Formula  Symmetry  Theory  Adsorption energy of N by RPBE [eV]
orthorhombic AuZr6N4(112)  Cmcm  ML-RPBE  -2.30